Estimated by a model fitted to DFT

{"compound": "polar orthorhombic HfO2", "space_group": "Pca2_1", "system": "migration of the As_O–V_O pair, charge state +3", "method": "surrogate DFT (r2SCAN)", "migration barrier [eV]": 1.91}